Learned estimates of DFT results for possibly hypothetical materials (not simulated directly).

Q: What does ML-DFT-r2SCAN give for monoclinic Sr₃Ti₂Al₄Pt₆ (C2, No. 5)?
A: The reflectance (650 nm) is 53.2 %.

Q: What does ML-r2SCAN+rVV10 give for trigonal Ba₂MgTa (P-31c, No. 163)?
A: The reflectance (650 nm) is 54.5 %.

Task: estimate the ML-DFT-r2SCAN result for tetragonal Zn₇Ga₄Mo₂W₂Au (P4mm, No. 99).
Answer: reflectance (650 nm) 53.3 %

Task: estimate the ML-DFT-r2SCAN result for tetragonal Sr₃Zr₁₂Mg (P4/mmm, No. 123).
Answer: reflectance (650 nm) 59.7 %